Values estimated by a neural network for real and hypothetical materials (not first-principles results)

We ran ML-r2SCAN on orthorhombic BaLaGaO4 (P2_12_12_1) and found that its shear modulus is 51 GPa. We ran ML-r2SCAN+rVV10 on trigonal Tl2ZnSiTe4 (P3m1) and found that its shear modulus is 12 GPa. When rhombohedral Mg4Nb2Ir2O15 (R-3c) is calculated with ML-r2SCAN, the shear modulus is 80 GPa. We ran ML-r2SCAN on rhombohedral OsTaO6 (R-3) and found that its shear modulus is 72 GPa.